Machine-learning estimates, not calculations

Zr(i) [+2] in rutile TiO2 was studied in surrogate r2SCAN, where its migration barrier equals 1.71 eV.
Substitutional I on the O site paired with Mg on the Ga sublattice at nearest-neighbour distance in β-Ga2O3 was studied in ML-estimated HSE06, where its binding energy at E_F = mid-gap equals 0.68 eV.
Within surrogate HSE06, Mg occupying one Zn site with Sr on the Zn sublattice as its nearest neighbour in wurtzite ZnO (space group P63mc) is found to have a complex binding energy for total charge 0 of -0.01 eV.
Within ML-estimated HSE06, B replacing a Si atom paired with interstitial Cu in zinc-blende SiC is found to have a charge-neutral pair binding energy of 3.35 eV.
A complex of Li on the Al sublattice and the Cl-on-O substitution at nearest-neighbour separation in α-Al2O3 was studied in ML-HSE06, where its binding energy (Fermi level at the valence band's top) equals 1.18 eV.
Within ML-estimated HSE06, the Nb_Al-Y_Al pair in wurtzite AlN (remark: shallow levels aren't counted) is found to have a transition level above valence band (0/-1) of 5.12 eV.
N_int^+3 in BeO (wurtzite) was studied in ML-predicted r2SCAN, where its long-range migration barrier equals 2.36 eV.
Within ML-r2SCAN, C migration by the interstitial mechanism in Si2N2O (space group Cmc21) (orthorhombic, charge +4) is found to have a migration barrier of 1.79 eV.
Within ML-predicted r2SCAN, the Ru_Si-V_Si pair in orthorhombic NiSi is found to have a hopping barrier for long-range diffusion of 1.92 eV.
Within ML-predicted r2SCAN, Ti_Ge with a neighbouring V_Ge with charge -2 in Ge (space group Fd-3m) (diamond-cubic) is found to have an activation energy for migration of 1.42 eV.
Within ML-HSE06, La on Ga's site next to interstitial Li in wurtzite GaN is found to have a binding energy associated with La_Ga(0) + Li_i(+1) → La_Ga–Li_i(+1) of 0.19 eV.
The Fe-on-W substitution and Mn on the W sublattice side by side in tungstenite (WS2) (space group P63/mmc) was studied in ML-HSE06 (remark: shallow levels aren't counted), where its ε(0/-1) referenced to the valence band edge equals 0.68 eV.